Estimates, from a fitted model

Table. ML-estimated shear modulus [GPa].
B0.01C0.99 [Fd-3m] | 524
Cl3NaNi | 10.9
Sm2MgFe2O7 | 78
Al3Ni5 | 75
CS3Zn | 14.9
Y1.49Zn0.51Ru2O7 | 73
Cu3O7Sr2Y | 67
Ge3Ho2N4O3 | 72
LuNaO | 34.3
Dy0.15Y0.85FeO3 | 84
Si5O6 | 47.8
Cr2Se | 35.6
Fe0.25Ru0.75B1.97 | 148
TaFeW | 112
CoTe3 | 49.5
C3CoHf4 | 125
O12SY6 | 64
CRe2Si [P63/mmc] | 137
PS5Sc6 | 59
Ir0.2Co0.8 | 97
F6Se | 4.27
AlCMo [Cmcm] | 115
Ag2Eu3S8Si2 | 22.4
GeLaPt4 [P6/mmm] | 56
BeCoF4 | 36.1
GeHgNa2Te4 | 8.1
Ni2B2Pb [Cmmm] | 55
Ca2Sb2Zn | 24.6
As4O14Pd3Rb2 | 18.4
ClO2PSr | 23.1
Fe2Mg3Tb2 | 26.3
Ag6Bi3BrHgI15 | 6.7